Estimates for ideal, clean interfaces

At the ML-r²SCAN+rVV10 level, La(111) on SrO(001) (rock salt structure) (remark: this method failed a lab check: a work of adhesion's change between two substrates) shows an interfacial cleavage energy of 0.97 J/m².